Machine-learning estimates, not calculations

monoclinic HfO2 (space group P21/c), Lu_Hf-N_O complex; ML-estimated HSE06; binding energy when E_F lies at mid-gap -0.42 eV